Estimates for ideal, clean interfaces

According to estimated r²SCAN+rVV10, Fm-3m PbSe(110) on Pnnm In4Te3(010) has an interface separation energy of 0.45 J/m^2.